Estimated by a model fitted to DFT

compound	symmetry	system	method	remark	result
monoclinic ZrO2	P21/c	Ge on Zr's site next to interstitial Cr	surrogate HSE	-	Eb for neutral pair from neutral constituents (positive if bound) 1.3 eV
4H-SiC	P63mc	Mo on Si's site next to O on C's site	surrogate HSE	shallow levels aren't counted	triple donor level (+3/+2) below Ec 3.04 eV